A fitted model's guesses for known or invented materials.

ML-r2SCAN meta-GGA gives Ti3Ag2AuIn3 (space group P-6) a predicted band-gap energy (incl. SOC) of 0.00 eV.
ML-r²SCAN+rVV10 gives C6H8N4O4 (space group Imm2) a predicted band-gap energy (incl. SOC) of 3.36 eV.
ML-HSE06 hybrid DFT gives tetragonal LiAcOTe (space group P4/nmm, tetragonal) a predicted band-gap energy (incl. SOC) of 2.85 eV.
ML-HSE06 hybrid DFT gives monoclinic C₁₀H₁₁MgO₃ (space group P2₁/m, monoclinic) a predicted band-gap energy (incl. SOC) of 4.05 eV.